Neural-network predictions for known or invented materials (not first-principles results):

two-layer Nb3SCl7 slab by ML-r2SCAN+rVV10 (remark: this method failed a lab check) -> work of separation 0.240 J/m²